Estimated by a model fitted to DFT

Within surrogate DFT-HSE06, a N–Lu defect pair (N_O–Lu_Hf) in monoclinic hafnia (P2₁/c) (remark: shallow levels aren't counted) is found to have a (+/2−) charge transition level below the CBM of 3.61 eV.